Values estimated by a neural network for materials that may not exist (not calculations):

Crystal & Symmetry & Case & Functional & Remark & (1+/0) charge transition level above the VBM [eV] \\
\hline
trigonal B$_{4}$C$_{17}$N$_{19}$PZn$_{2}$ & #164 & Zn interstitial (Zn$_{i}$) & ML-r2SCAN with HSE06 band edges & further charges may be stable & 2.96 \\
triclinic Al$_{2}$O$_{14}$P$_{4}$Sr & #2 & F dopant on an O site (FO) & ML-HSE06 hybrid DFT & further charges may be stable & 4.64 \\
orthorhombic La$_{2}$MgTe$_{5}$Zn & #36 & Al dopant on a Mg site (AlMg) & ML-r2SCAN+rVV10 with HSE06 band edges & further charges may be stable & 1.29 \\
tetragonal AlAs$_{32}$Ga$_{15}$Mg$_{8}$Si$_{8}$ & #82 & Mg-on-As antisite defect (MgAs) & ML-HSE06 hybrid DFT & further charges may be stable & 0.93 \\
cubic HfOTe & #198 & O-site vacancy (VO) & ML-r2SCAN with HSE06 band edges & further charges may be stable & 1.14 \\
tetragonal AsBaFMg & #129 & Si dopant on an As site (SiAs) & ML-HSE06 hybrid DFT & further charges may be stable & 0.31 \\
PdF4 & Fdd2 & O on F's site & ML-HSE06 hybrid DFT & further charges may be stable & 0.25 \\
monoclinic GaO$_{2}$ & #15 & N dopant on an O site (NO) & ML-HSE06 hybrid DFT & further charges may be stable & 1.47 \\
tetragonal AsO$_{5}$Ta & #85 & Ti dopant on a Ta site (TiTa) & ML-HSE06 hybrid DFT & further charges may be stable & 1.24 \\
orthorhombic GeS & #62 & Ga dopant on a Ge site (GaGe) & ML-DD-RSH-CAM & further charges may be stable & 0.44 \\
tetragonal LaLu$_{2}$N$_{11}$Si$_{6}$ & #100 & N-on-Si antisite defect (NSi) & ML-DD-RSH-CAM & further charges may be stable & 1.95 \\
monoclinic Cu$_{2}$In$_{2}$STe$_{3}$ & #5 & Mg dopant on a Cu site (MgCu) & ML-r2SCAN+rVV10 with HSE06 band edges & further charges may be stable & 0.99 \\